Machine-learning estimates, not calculations

ML-estimated DFT-r2SCAN run on 3C-silicon carbide, diffusion of interstitial nickel, q = +2 finished: migration barrier = 2.75 eV
ML-estimated DFT-HSE06 run on zinc blende gallium phosphide, diffusion of interstitial molybdenum, q = +4 finished: migration barrier = 2.03 eV
ML-predicted DFT-HSE06 run on α-quartz germanium dioxide, diffusion of interstitial tungsten, q = 0 finished: migration barrier = 1.47 eV
estimated DFT-HSE06 run on HfO2 (P21/c), Y migration by the vacancy mechanism, monoclinic, on Hf's site, paired with a vacancy of Hf, charge -5 finished: migration barrier = 2.69 eV
ML-estimated DFT-HSE06 run on monoclinic zirconia, diffusion of interstitial titanium, q = +1 finished: migration barrier = 2.74 eV
ML-DFT-r2SCAN run on rutile tin dioxide, diffusion of interstitial iron, q = +3 finished: migration barrier = 0.54 eV